According to ML-r²SCAN+rVV10, Ni (111)/B-terminated ReB₂ (0001) (remark: this method failed a lab check) has an ideal work of separation of 3.79 J/m^2.

At the ML-r²SCAN+rVV10 level, Cu₃Au (111)/Nb₂C (011̄1) (remark: this method failed a lab check) shows an ideal work of separation of 3.13 J/m^2.

At the ML-r²SCAN+rVV10 level, Pd (001)/CoSi (001) (remark: this method failed a lab check) shows an ideal work of separation of 4.10 J/m^2.

According to ML-r²SCAN+rVV10, RuAl (110)/W₂C (111) (remark: this method failed a lab check) has an ideal work of separation of 3.81 J/m^2.